Calculated results with some random noise added

At the approximate r2SCAN level, interstitial Be diffusion in AlN (2+ charge state) (remark: The lowest form's or the saddle's largest moves, in the smaller cell and then in HSE06, add up to over 0.8 Å, so HSE06's value is less sure) shows a migration barrier (within the (0 0 1) plane) of 0.74 eV.

At the approximate HSE06 level, a complex of a substitutional Ti impurity at the Ga site and a substitutional Zn impurity at the Ga site (Ti_Ga–Zn_Ga) in beta-Ga2O3 in C2/m, monoclinic shows a binding energy (positive if they attract) (between neutral defects) of 3.41 eV.

According to approximate HSE06, Al on Y's site next to Al on Y's site in cubic Y2O3 in Ia-3 has a binding energy (positive if they attract) (Fermi level at mid-gap) of -0.04 eV.

At the approximate HSE06 level, a complex of a substitutional N impurity at the O site and a substitutional Si impurity at the In site (N_O–Si_In) in bixbyite In2O3 in Ia-3, cubic (remark: N_O–Si_In(+5) has rearranged away from the named sites; N_O–Si_In(+5) may not be converged; the host may rearrange around N_O–Si_In(+5)) shows a transition level above valence band (+5/+4) of 0.74 eV.

At the approximate HSE06 level, a complex of a substitutional La impurity at the Hf site and a substitutional Lu impurity at the Hf site (La_Hf–Lu_Hf) in monoclinic HfO2 (remark: the host may rearrange around La_Hf–Lu_Hf(0)) shows a binding energy (positive if they attract) (between neutral defects) of 1.06 eV.

According to approximate r2SCAN, V_C-mediated Se_C diffusion in C in Fd-3m, cubic (diamond-cubic, neutral charge state) (remark: r2SCAN's barrier changed by +0.40 eV from the smaller supercell to the larger, so it may not be converged in the cell's size; The program warned of excitonic_instability at the lowest form or on the highest hop, so an electronic state may not be the lowest; At the highest saddle the closed shell isn't the lowest electronic state) has a migration barrier (in all three dimensions) of 8.16 eV.

According to approximate HSE06, Sr on Zr's site next to a vacancy of O in monoclinic ZrO2 in P21/c (remark: the host may rearrange around Sr_Zr(0)) has a binding energy (positive if they attract) (between neutral defects) of 7.65 eV.

According to approximate HSE06, a complex of a substitutional Ti impurity at the Al site and the H interstitial (Ti_Al–H_i) in alpha-Al2O3 in R-3c, rhombohedral has a transition level above valence band (+1/0) of 4.4 eV.

At the approximate HSE06 level, a complex of a substitutional B impurity at the Si site and a substitutional Ga impurity at the Si site (B_Si–Ga_Si) in α-quartz SiO2 in P3221, trigonal shows a binding energy (positive if they attract) (Fermi level at mid-gap) of -1.34 eV.

At the approximate HSE06 level, a complex of a substitutional Al impurity at the B site and a substitutional Al impurity at the B site (Al_B–Al_B) in hexagonal BN (remark: Al_B–Al_B(0) has rearranged away from the named sites) shows a binding energy (positive if they attract) (between neutral defects) of 0.32 eV.

At the approximate r2SCAN level, Sn migration by the interstitial mechanism in GaAs in F-43m (zinc-blende, charge +2) shows a migration barrier (in all three dimensions) of 1.03 eV.

At the approximate HSE06 level, interstitial Si diffusion in BAs in F-43m, cubic (zinc-blende, neutral charge state) shows a migration barrier (in all three dimensions) of 1.56 eV.

According to approximate HSE06, F on N's site next to a vacancy of Ga in wurtzite GaN in P63mc has a binding energy (positive if they attract) (F_N(+2) + v_Ga(-2) → F_N–v_Ga(0)) of 3.42 eV.

According to approximate HSE06, a complex of a substitutional Cl impurity at the Se site and the W vacancy (Cl_Se–V_W) in 2H-WSe2 (remark: at or just beyond a band edge in HSE06) has a transition level above valence band (+1/0) of -0.15 eV.

At the approximate HSE06 level, interstitial Zr diffusion in GaP (neutral charge state, unpaired electrons: 2) shows a migration barrier (in all three dimensions) of 1.65 eV.

At the approximate HSE06 level, a vacancy of Mg next to a vacancy of O in MgO in Fm-3m shows a binding energy (positive if they attract) (v_Mg(-2) + v_O(0) → v_Mg–v_O(-2)) of -0.16 eV.

At the approximate r2SCAN level, S migration by the interstitial mechanism in Si2N2O in Cmc21 (orthorhombic, charge 0) shows a migration barrier (along [0 0 1]) of 0.87 eV.

According to approximate HSE06, interstitial H diffusion in SiC in P63mc, hexagonal (4H, 1- charge state) has a migration barrier (within the (0 0 1) plane) of 2.29 eV.

According to approximate r2SCAN, interstitial Al diffusion in HfSiO4 in I41/amd, tetragonal (zircon-type, 3+ charge state) has a migration barrier (along [0 0 1]) of 1.08 eV.

According to approximate HSE06, a complex of a substitutional La impurity at the Zr site and a substitutional Si impurity at the Hf site (La_Zr–Si_Hf) in HfZrO4 in Pc, monoclinic (long-range-ordered alloy) has a binding energy (positive if they attract) (between neutral defects) of 1.11 eV.

At the approximate r2SCAN level, interstitial Ga diffusion in LaAlO3 in R-3c, rhombohedral (rhombohedral, 1+ charge state) shows a migration barrier (in all three dimensions) of 0.79 eV.

At the approximate HSE06 level, a complex of a substitutional F impurity at the O site and a substitutional Si impurity at the La site (F_O–Si_La) in A-La2O3 (remark: some electrons of F_O–Si_La(-5) may be the host's own; F_O–Si_La(-5) may not be converged; the host may rearrange around F_O–Si_La(-5)) shows a binding energy (positive if they attract) (Fermi level at the conduction band's bottom) of 2.6 eV.

According to approximate HSE06, a complex of a substitutional C impurity at the Si site and the Si vacancy (C_Si–V_Si) in beta-Si3N4 (remark: the host may rearrange around C_Si–v_Si(-1); C_Si–v_Si can rearrange into a lower defect) has a transition level above valence band (0/-1) of 1.51 eV.

At the approximate r2SCAN level, interstitial Pt diffusion in SrTiO3 in I4/mcm, tetragonal (tetragonal, 2+ charge state) shows a migration barrier (in all three dimensions) of 3.62 eV.